Approximate values from a learned model for known or invented materials.

When the (01-15) surface of LiAlSe2 (space group R-3m) is calculated with ML-r2SCAN meta-GGA, the γ$_{surf}$ is 0.32 J/m2.
We ran ML-r2SCAN+rVV10 on Rb2PtAs2S6 (space group P-3) and found that its conduction-band effective mass is 0.92 m₀.
We ran ML-r2SCAN meta-GGA on LaN$_{3}$NbZr (space group P2$_{1}$/m, monoclinic) and found that its shear modulus μ is 115 GPa.
When amorphous Si68Sr32 oxide is calculated with ML-r2SCAN meta-GGA (remark: a learned potential made the glass), the formation energy is -3.06 eV per atom.